Estimates, from a fitted model

# ML-estimated IP [eV]; ML-estimated formation enthalpy [eV per atom]; ML-estimated thermal conductivity [W/(m K)]; ML-estimated band gap [eV]
ErS2, 6.30, -1.93, 2.57, 1.99
BaZn2As0.04P1.96, 4.64, -0.80, 1.98, 0.64
GeH5CBr3N2, 6.48, -0.42, 1.20, 2.98
ZrO0.31Se1.69, 6.19, -1.82, 3.24, 1.15
Tl3Sb2I9, 5.97, -0.45, 0.336, 1.92
trigonal Sn0.4Si0.6S2 (No. 164), 7.18, -0.68, 2.69, 2.71
BaMg2As2, 4.30, -1.09, 4.95, 1.55
K3Nd2HgSbSe7, 5.30, -1.34, 0.436, 1.91
Te1.67S0.08Se1.19Sb2, 4.85, -0.18, 0.73, 0.44
monoclinic KHgSbSe3 (No. 14), 5.45, -0.57, 0.456, 1.69
LaS3, 6.25, -1.66, 2.18, 2.37
Ni3Sn4SeS6, 5.16, -0.46, 1.52, 0.68
Zn1.7Sn0.3N2, 5.55, -0.08, 9.8, 1.60
Sr0.8Ba0.2SnO3, 6.92, -2.60, 3.20, 4.08
Sn2Se3, 5.14, -0.44, 1.32, 0.78
I9K3Sb2, 5.93, -0.88, 0.337, 2.00
YCl2, 5.50, -2.30, 3.90, 1.53
Cs3AuO3, 3.48, -1.21, 0.77, 2.40
InH6CBr3O, 6.66, -0.57, 0.85, 3.37
Cs2K3GeSb3, 2.29, -0.52, 0.63, 0.94
Ho(GaS2)3, 7.10, -1.30, 1.26, 2.76
Zn1.55Sn0.45N2, 5.67, -0.11, 21.5, 1.42
LaGe6N9, 6.29, -0.41, 8.0, 3.09
GeSn2N4, 6.24, -0.06, 19.6, 1.95